# A fitted model's guesses for known or invented materials

Within ML-r²SCAN with HSE06 band edges, YZn12 on Si(001), with segregated Ga (remark: this method failed a lab check) is found to have an electron barrier of 0.41 eV.
Within an ML model of a dielectric-dependent hybrid with spin–orbit coupling, the junction between β-Al₀.₇₅In₀.₅Ga₀.₇₅O₃ and β-(AlₓGa₁₋ₓ)₂O₃ (x = 0.375), coherently strained to (2̄01)-oriented β-AlIn₀.₅Ga₀.₅O₃ (remark: this method failed a lab check) is found to have an electron barrier from the first layer into the second of 0.25 eV.
Within ML-r²SCAN+rVV10 with HSE06 band edges, a vacancy on the La sublattice (V_{La}) in Cu₃K₄La₃O₁₂Sn₄ [P2₁/m] (in the growth regime where the defect forms most readily) (remark: further charges may be stable) is found to have a formation energy with Fermi level in mid gap of 2.53 eV.
Within ML-r²SCAN, Ge₂NaO₆Sc [P2₁] is found to have a hole mass of 5.9 m_e.